ML estimates for possibly hypothetical materials (not calculations):

Calculations on RbLi3PbO4 [P-1] with ML-HSE yield an electronic permittivity of 3.32.